{"formula": "film of ZrSi2 on c-BN(110)", "xc": "ML-r2SCAN", "interface energy [J/m²]": 2.83}
{"formula": "film of HfGe2 on 6H-SiC(000-1)", "xc": "ML-r2SCAN", "interface energy [J/m²]": 1.45}
{"formula": "film of GdSi on InAlAs2(001)", "xc": "ML-r2SCAN", "interface energy [J/m²]": -0.36}
{"formula": "Ag3Sn on 6H-SiC(000-1)", "xc": "ML-r2SCAN", "interface energy [J/m²]": 1.79}
{"formula": "film of Ti5Si3 on N-terminated diamond(110)", "xc": "ML-r2SCAN", "interface energy [J/m²]": 4.71}
{"formula": "film of Hf5Sn3 on AlGaN2(0001)", "xc": "ML-r2SCAN", "interface energy [J/m²]": 0.39}
{"formula": "film of SrSi on ZnO(10-10)", "xc": "ML-r2SCAN", "interface energy [J/m²]": -2.08}
{"formula": "film of Fe2As on AlN(000-1)", "xc": "ML-r2SCAN", "interface energy [J/m²]": 2.55}